Surrogate-model predictions

4H-SiC, pair made of an O interstitial and a Mn interstitial
functional: ML-predicted HSE06
pair binding energy ((Mnᵢ–Oᵢ)′ from Mnᵢ• + Oᵢ′′, isolated defects minus complex): 1.98 eV

h-BN, pair made of substitutional Fe on the B site and a B-on-N antisite
functional: estimated HSE06
pair binding energy ((B_N–Fe_B)•• from B_N• + Fe_B•, isolated defects minus complex): 2.97 eV

monoclinic HfO₂ (P2₁/c, No. 14), pair made of a Be interstitial and substitutional Br on the O site
functional: ML-estimated HSE06
pair binding energy ((Br_O–Beᵢ)••• from Br_O• + Beᵢ••, isolated defects minus complex): -0.23 eV

monoclinic ZrO2 (P21/c), Te on O's site next to Y on Zr's site
functional: ML-estimated HSE06
pair binding energy ((Te_O–Y_Zr)• from Te_O•• + Y_Zr′, isolated defects minus complex): 0.79 eV

θ-Al₂O₃, pair made of a Ni interstitial and substitutional C on the Al site
functional: ML-predicted HSE06
pair binding energy (neutral pair from neutral constituents, isolated defects minus complex): 2.01 eV

diamond cubic Si (Fd3̄m, No. 227), pair made of a Cu interstitial and substitutional Te
functional: ML-estimated HSE06
pair binding energy ((Te_Si–Cuᵢ)••• from Te_Si•• + Cuᵢ•, isolated defects minus complex): -0.7 eV

wurtzite AlN (P6₃mc, No. 186), pair made of substitutional Sn on the Al site and substitutional Hf on the Al site
functional: ML-HSE06
pair binding energy ((Hf_Al–Sn_Al)•• from Hf_Al• + Sn_Al•, isolated defects minus complex): -0.56 eV

beta-Si₃N₄, pair made of substitutional Nb on the Si site and substitutional C on the Si site
functional: ML-predicted HSE06
pair binding energy ((C_Si–Nb_Si)′′′′′ from C_Si′′′′ + Nb_Si′, isolated defects minus complex): 0.67 eV

α-Ge, pair made of substitutional Zn and substitutional Zn
functional: surrogate HSE06
pair binding energy ((Zn_Ge–Zn_Ge)′′′′ from Zn_Ge′′ + Zn_Ge′′, isolated defects minus complex): -1.45 eV

wurtzite GaN (P63mc), In on Ga's site next to interstitial Ni
functional: estimated HSE06
pair binding energy ((In_Ga–Niᵢ)× from In_Ga× + Niᵢ×, isolated defects minus complex): 0.11 eV

zinc-blende InP (F-43m), Be on In's site next to interstitial F
functional: ML-HSE06
pair binding energy ((Be_In–Fᵢ)′′ from Be_In′ + Fᵢ′, isolated defects minus complex): -0.34 eV

rhombohedral LaAlO3 (R-3c), Sr on Al's site next to interstitial H
functional: ML-predicted HSE06
pair binding energy ((Sr_Al–Hᵢ)••• from Sr_Al•• + Hᵢ•, isolated defects minus complex): 0.16 eV